# Values estimated by a neural network for known or invented materials

When ScSe6Y3 [R-3, rhombohedral] (300 K) is calculated with ML-r2SCAN, the phonon frequency at which cumulative κ_lat reaches 90% of the total is 94 1/cm. When BaMoO5Sr [C2, monoclinic] (300 K) is calculated with ML-r2SCAN, the phonon frequency at which cumulative κ_lat reaches 90% of the total is 243 1/cm. We ran ML-r2SCAN on BaSr9PtW4O24 [R-3c] (at 300 K) and found that its phonon frequency at which cumulative κ_lat reaches 90% of the total is 169 1/cm. We ran ML-r2SCAN on MgMn5S6 [Ccc2, orthorhombic] (300 K) and found that its phonon frequency at which cumulative κ_lat reaches 90% of the total is 90 1/cm. When Bi2Ti4O11 [C2/c] (at 300 K) is calculated with ML-r2SCAN, the phonon frequency at which cumulative κ_lat reaches 90% of the total is 353 1/cm. We ran ML-r2SCAN+rVV10 on As2Cs2Pt [Cmcm, orthorhombic] (300 K) and found that its phonon frequency at which cumulative κ_lat reaches 90% of the total is 80 1/cm. When ordered Sr2Mg0.75Zn0.25O3 [P2_1, monoclinic] (300 K) is calculated with ML-r2SCAN, the phonon frequency at which cumulative κ_lat reaches 90% of the total is 217 1/cm. We ran ML-r2SCAN on Ba2F7Y [P2_1/c, monoclinic] (300 K) and found that its phonon frequency at which cumulative κ_lat reaches 90% of the total is 131 1/cm. When GeO6Se2 [P2_1/c, monoclinic] (300 K) is calculated with ML-r2SCAN, the phonon frequency at which cumulative κ_lat reaches 90% of the total is 147 1/cm. We ran ML-r2SCAN+rVV10 on Nb2AlTl2AsCl8O5 [P31m] (at 300 K) and found that its phonon frequency at which cumulative κ_lat reaches 90% of the total is 245 1/cm. We ran ML-r2SCAN+rVV10 on SrNiOF2 [Pnma] (at 300 K) and found that its phonon frequency at which cumulative κ_lat reaches 90% of the total is 282 1/cm. We ran ML-r2SCAN on S2ScTl [R-3m, rhombohedral] (300 K) and found that its phonon frequency at which cumulative κ_lat reaches 90% of the total is 259 1/cm. When As2SSr4 [Fd-3m, cubic] (300 K) is calculated with ML-r2SCAN+rVV10, the phonon frequency at which cumulative κ_lat reaches 90% of the total is 96 1/cm. We ran ML-r2SCAN+U on LiVO(TaO4) [Pnma] (at 300 K) and found that its phonon frequency at which cumulative κ_lat reaches 90% of the total is 261 1/cm. When Mg6O8S4Te3Zn9 [P-1, triclinic] (300 K) is calculated with ML-r2SCAN, the phonon frequency at which cumulative κ_lat reaches 90% of the total is 139 1/cm. We ran ML-r2SCAN+rVV10 on Cs6Fe2K3S6Se4 [Pnma, orthorhombic] (300 K) and found that its phonon frequency at which cumulative κ_lat reaches 90% of the total is 59.9 1/cm. When GdKNaNbO5 [P4/nmm, tetragonal] (300 K) is calculated with ML-r2SCAN, the phonon frequency at which cumulative κ_lat reaches 90% of the total is 318 1/cm. When Al7PbS13Tl3 [R3c, rhombohedral] (300 K) is calculated with ML-r2SCAN, the phonon frequency at which cumulative κ_lat reaches 90% of the total is 291 1/cm. When CuNiO2 [Cmcm] (at 300 K) is calculated with ML-r2SCAN+U, the phonon frequency at which cumulative κ_lat reaches 90% of the total is 206 1/cm. We ran ML-r2SCAN on BaCs2H6Mg [Fm-3m, cubic] (300 K) and found that its phonon frequency at which cumulative κ_lat reaches 90% of the total is 94 1/cm. When AsCrO6Zr [P-1, triclinic] (300 K) is calculated with ML-r2SCAN+U, the phonon frequency at which cumulative κ_lat reaches 90% of the total is 227 1/cm. When SbAl2O4Cl [P32] (at 300 K) is calculated with ML-r2SCAN, the phonon frequency at which cumulative κ_lat reaches 90% of the total is 225 1/cm. When TlCr2(VO4)3 [R-3c] (at 300 K) is calculated with ML-r2SCAN, the phonon frequency at which cumulative κ_lat reaches 90% of the total is 356 1/cm. We ran ML-r2SCAN on AgInGeS4 [I-4] (at 300 K) and found that its phonon frequency at which cumulative κ_lat reaches 90% of the total is 63.4 1/cm.